Surrogate-model predictions for real and hypothetical materials

When a (110)-oriented surface of orthorhombic Al2BiSbO8 in Cmmm, #65 (from the bulk band edges) is calculated with ML-DFT-HSE06, the ionization energy is 9.05 eV.
When Ca and Y on each other's sites in CaYPtPd in P4/mmm (charge: 0) is calculated with ML-DFT-r2SCAN, the energy to exchange two nearby atoms is 0.01 eV.
We ran ML-DFT-PBEsol on tetragonal Rh2PtAlMn2 in I-4m2, #119 and found that its phonon-limited resistivity at 300 K is 26.2 μΩ cm.
When a single rhodium impurity atom in body-centered cubic W is calculated with ML-DFT-r2SCAN, the heat of solution from its element is 0.97 eV.
We ran an ML model of the study of adsorption in HSE06+D4 (starting from r2SCAN's structures) on a (20-21)-oriented surface of trigonal AlTl3Si2Te6 in P-31c, #163 and found that its adsorption energy of O by HSE06+D4 is 0.15 eV.
We ran ML-DFT-r2SCAN on the a-SiO2/a-HfO2 interface with Mo–Ce oxide interlayer (cation ratio 75:25) (remark: a learned potential made the glass; this method failed a lab check; the HfO2 is largely crystalline) and found that its threshold shift is -0.395 V.
When orthorhombic TiCuSrSe3 in Pbam, #55 (temperature: 300) is calculated with ML-r2SCAN+rVV10, the mean lattice thermal conductivity with one isotope of each element at 300 K by the Boltzmann equation in r2SCAN is 1.72 W/(m K).
We ran ML-DFT-HSE06 on the (100) surface of Ge3P4 in P-43m (from the bulk band edges) and found that its ionization energy is 5.39 eV.
We ran ML-DFT-r2SCAN on a (001)-oriented surface of tetragonal ZrO2 (from the bulk band edges) and found that its ionization energy is 8.28 eV.
We ran ML-DFT-r2SCAN on Y9Ta4Zn3WS14 in Imm2 and found that its bulk modulus is 105 GPa.
We ran an ML model of a learned potential on amorphous 52MgO-39SiO2-9SrO (mol%) and found that its density is 2.94 g/cm³.
We ran ML-r2SCAN+U and HSE06 on rhombohedral HfNiF6 in R-3, #148 and found that its static permittivity is 5.33.
When S-site Cl (Cl_S) in monoclinic Ca5SeS4 in C2/m, #12 is calculated with ML-DFT-HSE06 (remark: further charges may be stable), the transition level above valence band (+1/0) is 3.22 eV.
We ran ML-r2SCAN+rVV10 on trigonal W3Ti5Ta21La in P3m1, #156 and found that its bulk modulus is 178 GPa.
When a neutral N monovacancy (V_N) in trigonal ThGe2N2 in P-3m1, #164 (in the nitrogen-rich limit) is calculated with ML-r2SCAN+D4, the defect formation energy is 2.11 eV.
We ran ML-DFT-r2SCAN on monoclinic Nb4Zr2Ge3C3 in C2/c, #15 and found that its shear modulus is 96 GPa.